In place of calculations or measurements, all entries below give a machine-learned model's estimate of what the named method would yield. Some random noise has been added.

In this work, the minimum segregation energy (interface minus semiconductor interior, at the most favourable site) for a substitutional S atom at the Si(111) face beneath a layer of Y5Ge3 (remark: an idealized interface) at the ML-predicted r2SCAN level is about -4.7 eV.
This section concerns Bi at a site normally held by Ge at the plane of contact between LaSi and Ge(001) (remark: an idealized interface), whose segregation energy in ML-predicted r2SCAN is -1.82 eV.
Applied to the Al_i defect at an interface site in the CaSi/SiGe(001) stack (remark: an idealized interface), ML-predicted r2SCAN gives the segregation energy as -1.6 eV.
With ML-predicted r2SCAN, the energy of segregation (dopant at the optimal interface site minus dopant in the semiconductor) for interstitial Ta at the interface of Si(111) with an overlayer of Rh2Si (remark: an idealized interface) is -3.2 eV.
With the ML-predicted r2SCAN functional, the best-site segregation energy (interface minus semiconductor interior) for the Hf/Si(110) interface with the Nb interstitial (remark: an idealized interface) works out to -2.77 eV.
For a system consisting of Zr at an interstitial site at the Ru2Si/Ge(110) interface (remark: an idealized interface), the ML-predicted r2SCAN dopant segregation energy (best interface site relative to the semiconductor interior, negative if the interface is preferred) is -2.88 eV.
Evaluating the segregation energy (minimum dopant energy over interface sites minus its energy within the semiconductor) for the TaB2/SiGe(110) heterointerface hosting an extra F atom between lattice sites (remark: an idealized interface) with ML-predicted r2SCAN gives -0.8 eV.
The predicted energy of segregation (dopant at the optimal interface site minus dopant in the semiconductor) for N at an interstitial site at the interface between amorphous Hf0.5Zr0.5O1.45N0.36 and Si(001) (remark: an idealized interface; a learned potential made the glass), using ML-predicted r2SCAN, is -1.31 eV.
In this work, the interfacial dopant segregation energy for As on the Si sublattice where V3B2 meets Si(111) (remark: an idealized interface) at the ML-predicted r2SCAN level is about -0.35 eV.
ML-predicted r2SCAN | substitutional B on the Si site at the interface between ScNiSi and Si(001) (remark: an idealized interface) | interfacial dopant segregation energy | -0.41 eV
[ML-predicted r2SCAN] The segregation energy (final minus initial energy as the dopant leaves the semiconductor interior for the best interface site) for Ga on the Si sublattice placed at the Ir-on-Si(110) interface (remark: an idealized interface) is -1.1 eV.
The ML-predicted r2SCAN functional places the interface segregation energy (lowest-energy interface site minus semiconductor bulk site) for the Ni interstitial at the Cr/Si(111) interface (remark: an idealized interface) at about -1.56 eV.
With ML-predicted r2SCAN, the segregation energy per dopant atom for an extra C atom between lattice sites at the Ge(001) face beneath a layer of ZrGe2 (remark: an idealized interface) is -3.1 eV.
ML-predicted r2SCAN predicts the solute segregation energy (energy with the dopant at its preferred interface site less that with it in the semiconductor) for Al at a site normally held by Si placed at the Y3Si5-on-SiGe(001) interface (remark: an idealized interface) to be about -1.2 eV.
